Within ML-DFT-r2SCAN, V3Nb on amorphous SiO2 (remark: a learned potential made the glass; this method failed a lab check) is found to have a gate electrode EWF of 3.93 eV.
Within ML-DFT-r2SCAN, a Ta3Ir gate electrode on amorphous zirconia (remark: a learned potential made the glass; this method failed a lab check) is found to have a gate electrode EWF of 3.95 eV.
a crystalline Pt3Ti gate electrode on amorphous hafnium silicate, interfacial oxygen 2 nm⁻² was studied in ML-DFT-r2SCAN (remark: a learned potential made the glass; this method failed a lab check), where its gate electrode EWF equals 5.23 eV.
a largely disordered HfLu gate electrode on amorphous zirconia was studied in ML-DFT-r2SCAN (remark: a learned potential made the glass; this method failed a lab check), where its gate electrode EWF equals 3.52 eV.
Within ML-DFT-r2SCAN, a CoSn gate electrode on amorphous hafnium silicate, interfacial oxygen 2 nm⁻² (remark: a learned potential made the glass; this method failed a lab check) is found to have a gate electrode EWF of 4.86 eV.
a crystalline Hf3TaC4 gate electrode on amorphous alumina, interfacial oxygen 4.5 nm⁻² was studied in ML-DFT-r2SCAN (remark: a learned potential made the glass; this method failed a lab check), where its gate electrode EWF equals 3.73 eV.
Within ML-DFT-r2SCAN, a Zn3Ta gate electrode on amorphous silica (remark: a learned potential made the glass; this method failed a lab check) is found to have a gate electrode EWF of 4.04 eV.
a crystalline Ti3Ir gate electrode on amorphous alumina was studied in ML-DFT-r2SCAN (remark: a learned potential made the glass; this method failed a lab check), where its gate electrode EWF equals 3.89 eV.